Estimates, from a fitted model

# ML-estimated C11 [gigapascals]; ML-estimated Debye temperature [kelvin]; ML-estimated temperature of fusion [K]
Li<sub>0.7</sub>K<sub>0.3</sub>Br: 38 210 820
CuI2: 28 130 650
Ce2Au2Zn: 100 170 1300
Ga2Mg3O12Si3: 280 700 1900
F2: 6.3 160 78
WRuPt: 535 410 2400
Mn2N3: 150 440 1100
Sr<sub>2</sub>MgCd<sub>2</sub>Te<sub>2</sub>S<sub>3</sub>: 77 220 1300